Properties predicted by machine learning

ML-r²SCAN and HSE06 predicts that RhPtSnNb2ZrO12 in P21/c has an electronic permittivity of 6.0. ML-DFT (r2SCAN) gives Ta2FeZn2O8 in C2/c an electronic permittivity by r2SCAN of 4.8.